Estimates only: a machine-learned model predicted what each named method would give, and no value below is a calculation or measurement. Some random noise has been added.

In this work, the work of separation after relaxation for the Ag(111)/Ta3N5(110) junction incorporating S impurities at 4.4e14 cm⁻² (remark: this method failed its lab check) at the surrogate r2SCAN+rVV10 level is about 0.6 J/m^2.
When bixbyite-structured In2O3(110) coated with Rh(001), with a sheet density of 3.4e14 F atoms per cm² at the boundary (remark: this method failed a lab check: a work of adhesion's change between two substrates) is treated with surrogate r2SCAN+rVV10, the work of separation after relaxation is 1.94 J/m^2.
Method: surrogate r2SCAN; property: interfacial work of separation; structure: the Au(111)-on-NbC(110) interface carrying H at an areal density of 11.1 nm^-2 (remark: not checked against measurements); value: about 0.96 J/m^2.
For Ag(001)/TaSi2(11-21) with B at an areal density of 6.1 nm^-2 between film and substrate (remark: this method has passed no lab check, and failed one on pairs that react), the work of adhesion (energy per area to part the interface into relaxed surfaces, leaving the impurity where the energy is lower) expected from surrogate r2SCAN+rVV10 is 1.97 J/m^2.
What does surrogate r2SCAN give for the relaxed interfacial work of separation of Os(0001) deposited over 12.6 atoms of S per square nanometre on ε-TaN-structured TaN(10-11) (remark: not checked against measurements)? 2.3 J/m^2.
For Sr(111) in contact with V2C(111) across an interface containing 9.0e14 atoms/cm² of Cl (remark: not checked against measurements), surrogate r2SCAN gives the separation energy per unit area (after relaxation, impurity kept on the side that minimizes the energy) as 0.7 J/m^2.
The surrogate r2SCAN+rVV10 value of the relaxed work of adhesion for the Ir(001)/LaAlO3(11-20) junction incorporating 6.6 O atoms per square nanometre (remark: this method failed a lab check: a work of adhesion's change between two substrates) is 2.17 J/m^2.
The surrogate r2SCAN result for the impurity-modified work of separation of the Ni(111)/TaN-terminated ε-TaN-structured TaN(11-21) stack with O at 0.35 monolayer coverage between the layers (remark: not checked against measurements) is 1.2 J/m^2.
